Estimated by a model fitted to DFT

With ML-predicted r²SCAN+rVV10, we obtain for Pm-3m HoRh(110) on Fd-3m CoAl2O4(110) (remark: this method failed a lab check: work of separation) a work of separation of 2.6 J/m².
Calculations on NaCl-type indium monotelluride (100) covered by monoclinic Ni3Sn4(001) with ML-predicted r²SCAN+rVV10 yield a work of separation of 1 J/m².
With ML-predicted r²SCAN+rVV10, we obtain for orthorhombic calcium titanate (010) covered by rhombohedral B13C2(01-12) (remark: this method failed a lab check: work of separation) a work of separation of 3.4 J/m².
Calculations on tetragonal diplatinum silicide (112) covered by hexagonal Sc5Ge3(10-10) with ML-predicted r²SCAN+rVV10 yield a work of separation of 3.4 J/m².
With ML-predicted r²SCAN+rVV10, we obtain for hexagonal Nb3S4(10-10) covered by face-centered cubic silver(100) a work of separation of 1.5 J/m².
With ML-predicted r²SCAN+rVV10, we obtain for B32 LiGa(111) covered by tetragonal Ti4O5(101) a work of separation of 2.2 J/m².
Calculations on orthorhombic indium monosulfide (101) covered by face-centered cubic platinum(111) with ML-predicted r²SCAN+rVV10 (remark: this method failed a lab check: work of separation) yield a work of separation of 1.8 J/m².
Calculations on cubic Laves phase ScNi2(111) covered by tetragonal ditantalum boride (001) with ML-predicted r²SCAN+rVV10 yield a work of separation of 4.8 J/m².
Calculations on P63/mcm Nb5N6(0001) on Pm-3m PrHg(111) with ML-predicted r²SCAN+rVV10 yield a work of separation of 3.1 J/m².
Calculations on platinum(001) on a zirconium nitride (110) substrate with ML-predicted r²SCAN+rVV10 (remark: this method has passed no lab check, and failed one on pairs that react) yield a work of separation of 4.7 J/m².
With ML-predicted r²SCAN+rVV10, we obtain for hexagonal molybdenum ditelluride (0001) covered by trigonal hafnium ditelluride (0001) (remark: this method failed a lab check: work of separation) a work of separation of 0.3 J/m².
Calculations on strontium(111) on a B-terminated niobium diboride (0001) substrate with ML-predicted r²SCAN+rVV10 (remark: this method has passed no lab check, and failed one on pairs that react) yield a work of separation of 2.8 J/m².
Calculations on rutile-type ruthenium dioxide (110) covered by tetragonal tantalum phosphide (101) with ML-predicted r²SCAN+rVV10 yield a work of separation of 2.9 J/m².
Calculations on trigonal SrZn2As2(0001) covered by body-centered cubic vanadium(110) with ML-predicted r²SCAN+rVV10 (remark: this method failed a lab check: work of separation) yield a work of separation of 2.5 J/m².
With ML-predicted r²SCAN+rVV10, we obtain for monoclinic magnesium tungstate (010) covered by monoclinic zinc metavanadate (001) a work of separation of 0.8 J/m².
With ML-predicted r²SCAN+rVV10, we obtain for P4/mbm Hf3Si2(100) on P63/mmc Ru(10-11) a work of separation of 4.8 J/m².
Calculations on Pm-3m PrB6(111) on Cmcm CrB(010) with ML-predicted r²SCAN+rVV10 yield a work of separation of 3.4 J/m².
Calculations on rhombohedral aluminum carbide (0001) covered by hexagonal chromium aluminum carbide (0001) with ML-predicted r²SCAN+rVV10 (remark: this method failed a lab check: work of separation) yield a work of separation of 2.4 J/m².
With ML-predicted r²SCAN+rVV10, we obtain for P-62m Pd2Si(11-21) on R-3 La4Ti3O12(01-12) (remark: this method failed a lab check: work of separation) a work of separation of 1.3 J/m².
With ML-predicted r²SCAN+rVV10, we obtain for monoclinic lanthanum niobate (010) covered by hexagonal tungsten carbide (10-11) (remark: this method failed a lab check: work of separation) a work of separation of 1.8 J/m².
Calculations on hexagonal lanthanum bromide (11-20) covered by pyrite-type palladium diantimonide (100) with ML-predicted r²SCAN+rVV10 (remark: this method failed a lab check: work of separation) yield a work of separation of 0.3 J/m².
Calculations on tetragonal MnPd(001) covered by tetragonal diiron boride (101) with ML-predicted r²SCAN+rVV10 yield a work of separation of 4 J/m².
Calculations on P4mm BaTiO3(110) on Pm-3m KZnF3(110) with ML-predicted r²SCAN+rVV10 yield a work of separation of 2.2 J/m².
Calculations on Fm-3m Ag(111) on Fm-3m CoSi2(111) with ML-predicted r²SCAN+rVV10 yield a work of separation of 2.2 J/m².